Learned estimates of DFT results for real and hypothetical materials (not simulated directly).

We ran ML-DFT (r2SCAN) on a film of NiP on H-terminated diamond(110) and found that its interface energy is 0.5 J/m².
When a film of TaSi2 on Ga2AsSb(110) is calculated with ML-DFT (r2SCAN), the interface energy is 1.5 J/m².
We ran ML-DFT (r2SCAN) on a film of Ca2N on AlN(10-10) and found that its interface energy is 1.3 J/m².
When a film of Pd2B on GaAs(110) is calculated with ML-DFT (r2SCAN), the interface energy is 0.6 J/m².